Within ML-r2SCAN+rVV10, the Cu(100)/α-In2Se3 monolayer (octahedral In down) contact is found to have an energy per unit area to separate the interface into unrelaxed slabs of 1.58 J m-2.

Within ML-r2SCAN+rVV10, monolayer ZrSe3 on CoSi2(111) is found to have an energy per unit area to separate the interface into unrelaxed slabs of 0.87 J m-2.

the RuO2(110)/phosphorene monolayer contact was studied in ML-r2SCAN+rVV10, where its energy per unit area to separate the interface into unrelaxed slabs equals 2.14 J m-2.

the NiTe2/WSe2 monolayer contact was studied in ML-r2SCAN+rVV10, where its energy per unit area to separate the interface into unrelaxed slabs equals 0.30 J m-2.

Within ML-r2SCAN+rVV10, the Re(10-10)/ZrS2 monolayer contact is found to have an energy per unit area to separate the interface into unrelaxed slabs of 2.69 J m-2.

the Sn(101)/WSi2N4 monolayer contact was studied in ML-r2SCAN+rVV10, where its energy per unit area to separate the interface into unrelaxed slabs equals 0.29 J m-2.

Within ML-r2SCAN+rVV10, the TiN(100)/WSe2 monolayer contact is found to have an energy per unit area to separate the interface into unrelaxed slabs of 0.64 J m-2.

the Td-MoTe2/WSi2N4 monolayer contact was studied in ML-r2SCAN+rVV10, where its energy per unit area to separate the interface into unrelaxed slabs equals 0.27 J m-2.

Within ML-r2SCAN+rVV10, the Ir(110)/MoSSe monolayer (S side down) contact is found to have an energy per unit area to separate the interface into unrelaxed slabs of 1.93 J m-2.

Within ML-r2SCAN+rVV10, the 1T-TaS2/MoSe2 monolayer contact is found to have an energy per unit area to separate the interface into unrelaxed slabs of 0.34 J m-2.

Within ML-r2SCAN+rVV10, monolayer BiOI on CoSi2(111) is found to have an energy per unit area to separate the interface into unrelaxed slabs of 0.28 J m-2.

the NbC(100)/α-In2Se3 monolayer (octahedral In down) contact was studied in ML-r2SCAN+rVV10, where its energy per unit area to separate the interface into unrelaxed slabs equals 0.87 J m-2.